Machine-learning estimates for materials that may not exist (not first-principles results):

With ML-r²SCAN+rVV10, we obtain for Ag2CdGeTe3Se [Cm] a frequency of the highest longitudinal optical (LO) mode at the Γ point of 255 cm-1.